Compound & Symmetry & Theory & Effective mass of electrons [mₑ] \\
\hline
In$_{2}$AgLiTe$_{4}$ & I$\bar{4}$ & ML-r2SCAN+rVV10 & 0.142 \\
RhBa$_{2}$KH$_{8}$ & P$\bar{3}$m1 & ML-r2SCAN & 0.64 \\